Compound & Symmetry & Method & Valence spin splitting [meV] \\
\hline
Sb₃₂O₄₇Te & P1, No. 1 & ML-r²SCAN + spin-orbit coupling & 0.99 \\
Mo₂SO₉ & P-4m2, No. 115 & ML-r²SCAN + spin-orbit coupling & 0.00 \\
PtMo3S8 & P-6m2 & ML-r²SCAN + spin-orbit coupling & 0.56 \\
KLi₂AcAs₂ & P-3m1, No. 164 & ML-r²SCAN + spin-orbit coupling & 0.00 \\
Fe₇H₁₃K₃O₅ & P2₁, No. 4 & ML-r²SCAN + spin-orbit coupling & 0.63 \\
Na₃BO₃ (sodium orthoborate) & P6₃/m, No. 176 & ML-r²SCAN + spin-orbit coupling & 0.00 \\
Cs2NaScBr6 & P21/c & ML-r²SCAN + spin-orbit coupling & 0.00 \\
C16H16Cl2P4 & P-1 & ML-r²SCAN + spin-orbit coupling & 0.00 \\
Hg₄PbS₆ & Cc, No. 9 & ML-r²SCAN + spin-orbit coupling & 3.79 \\
BaTiS₃ (barium titanium sulfide) & P2₁/c, No. 14 & ML-r²SCAN + spin-orbit coupling & 0.00 \\
C₉H₇N₇ & Pc, No. 7 & ML-r²SCAN + spin-orbit coupling & 0.01 \\
Ca₅Th₂N₆ & C2/c, No. 15 & ML-r²SCAN + spin-orbit coupling & 0.00 \\
Sr2MgV2O8 & R-3m & ML-r²SCAN + spin-orbit coupling & 0.00 \\
CuPtWO6 & Pc & ML-r²SCAN + spin-orbit coupling & 27.57 \\
ordered KTe₀.₅S₁.₅ & P2₁/c, No. 14 & ML-r²SCAN + spin-orbit coupling & 0.00 \\
CsCa₂Cl₅ & C2/m, No. 12 & ML-r²SCAN + spin-orbit coupling & 0.00 \\
C₁₆H₈I₂Rh₂ & Cc, No. 9 & ML-r²SCAN + spin-orbit coupling & 17.87 \\
Sc₂Ga₄O₉ & Pbam, No. 55 & ML-r²SCAN + spin-orbit coupling & 0.00 \\
KLi2AsF6 & R-3 & ML-r²SCAN + spin-orbit coupling & 0.00 \\
TlGa2F7 & Cmmm & ML-r²SCAN + spin-orbit coupling & 0.00 \\
C₁₄H₁₈Br₂N₂O₂Ti & Cc, No. 9 & ML-r²SCAN + spin-orbit coupling & 1.26 \\
ordered Rb₀.₅K₀.₅LaF₄ & Pmmm, No. 47 & ML-r²SCAN + spin-orbit coupling & 0.00 \\
KAlF₄ (potassium tetrafluoroaluminate) & Pnma, No. 62 & ML-r²SCAN + spin-orbit coupling & 0.00 \\
Pu₃InO₇ & P2₁/c, No. 14 & ML-r²SCAN + spin-orbit coupling & 0.00 \\